ML-HSE gives K3LaCe2Se6 [P21] an estimated electronic band gap of 3.17 eV. ML-r²SCAN gives the (1 1 0) Ag<sub>3</sub>Au<sub>3</sub>In surface [Imm2] a surface energy of 0.80 J/m^2. ML-r2SCAN+rVV10 predicts that Cd4TeSeS2 [No. 187] has a heat of formation of -0.64 eV per atom. ML-r2SCAN, quasi-harmonic to first order predicts that ThN<sub>2</sub> [I4/mmm] has a mean linear thermal expansion coefficient at 300 K from r2SCAN of 9.6 ppm/K. ML-r²SCAN predicts that amorphous SiO2/HfO2 with an oxide layer of 75% Ra and 25% Nd (remark: a learned potential made the glass; this method failed a lab check; the HfO2 is largely crystalline) has a threshold-voltage change (ΔV<sub>TH</sub>) of -0.997 V. ML-r²SCAN predicts that Gd2YGaO6 [P-1] has a static k value of 18.4. ML-PBE0 gives ZnPoF<sub>6</sub> [Fm-3m] an ion-clamped dielectric constant of 2.26. ML-r²SCAN gives the (01-1) surface of LiYTi2N4 [P1] a surface energy of 1.33 J/m^2.